At the ML-r²SCAN with HSE06 band edges level, a vanadium dopant on a Rh site in Ba2RhTaO6 (I4/m, no. 87) (in the growth that favours it most) (remark: further charges may be stable) shows a formation energy in the +1 charge state with the Fermi level at the valence band maximum of -0.21 eV.

At the ML-r²SCAN level, PbHf3O4F6 (Fm-3m) (at 300 K) shows a median mean free path Λ of thermal energy carriers of 6.8 nm.

According to ML-r²SCAN, Au2BrGe (P21/m, no. 11) has an elastic modulus of 29.2 GPa.

At the ML-r²SCAN+rVV10 shifted to the HSE06 gap level, Na2Ag2TiS4 (I-42m) shows a real part of the complex refractive index at 589 nm of 2.41.